Estimates from a network trained on simulations for real and hypothetical materials (not calculations):

According to ML-r2SCAN, MgV4Rh5 (space group Cm) has a shear modulus of 83 GPa.
According to ML-r²SCAN+rVV10, the (0 1 1) surface plane of Hf8SnTe7Se32 (space group C2/m) has an ionization potential (IP) of 5.48 eV.
According to ML-DD-RSH-CAM, a S_{Sb} center in Mg2Sb2O7 (space group Imma) (remark: further charges may be stable) has a (0/+) charge transition level above the VBM of 3.92 eV.
According to ML-r2SCAN, Al2O3 with a Sc3Al metal gate (remark: a learned potential made the glass; this method failed a lab check) has a gate electrode EWF of 3.47 eV.